Estimated by a model fitted to DFT

* P-4m2 AlGaAs₂(100) [zincblende (110)] with a Pm-3m ScAl₃(110) overlayer: estimated r²SCAN+rVV10 (remark: this method failed a lab check: work of separation) work of separation 1.86 J/m^2
* R-3m BaGeF₆(01-12) with a Pm-3n Mo₃Si(100) overlayer: estimated r²SCAN+rVV10 (remark: this method failed a lab check: work of separation) work of separation 0.92 J/m^2
* Fm-3m ThO₂(111) with a P-3m1 Zr₅Te₆(10-10) overlayer: estimated r²SCAN+rVV10 (remark: this method failed a lab check: work of separation) work of separation 0.83 J/m^2
* Pnma LaAsTe(001) with a P4/nmm LaCuOSe(100) overlayer: estimated r²SCAN+rVV10 work of separation 1.03 J/m^2
* P4/nmm CuMnAs(100) with a P6₃/mmc Tl(10-11) overlayer: estimated r²SCAN+rVV10 work of separation 1.23 J/m^2
* P6₃/m Nb₃Se₄(10-10) with a C2/m Ni₃Sn₄(20-1) overlayer: estimated r²SCAN+rVV10 work of separation 1.44 J/m^2
* I-43m Li3NbO4(110) on F-43m CuI(110): estimated r²SCAN+rVV10 work of separation 0.45 J/m^2
* Cmcm TiSi₂(001) with a Pm-3m NbRh₃(100) overlayer: estimated r²SCAN+rVV10 work of separation 4.54 J/m^2
* I41/amd Sn(100) on P-62m Pd2Si(10-10): estimated r²SCAN+rVV10 work of separation 2.03 J/m^2
* Fm-3m Ir(100) with an Imma BaAg₂(011) overlayer: estimated r²SCAN+rVV10 work of separation 2.73 J/m^2
* P6₃mc InN(11-20) with a P2₁2₁2₁ BaGeO₃(001) overlayer: estimated r²SCAN+rVV10 work of separation 0.78 J/m^2
* I-4 Ti3Ge(101) on Pnma Ir2Si(001): estimated r²SCAN+rVV10 work of separation 4.67 J/m^2
* Fm-3m SrTe(100) with a Pnma Ca₂Ge(100) overlayer: estimated r²SCAN+rVV10 work of separation 0.74 J/m^2
* Fm-3m GeTe(100) on Fm-3m PbS(111): estimated r²SCAN+rVV10 work of separation 0.3 J/m^2
* CoAl(110)/NbB(010) stack: estimated r²SCAN+rVV10 (remark: this method has passed no lab check, and failed one on pairs that react) work of separation 4.23 J/m^2
* R32 Ni₃Se₂(10-11) with a Fm-3m Au(100) overlayer: estimated r²SCAN+rVV10 work of separation 1.54 J/m^2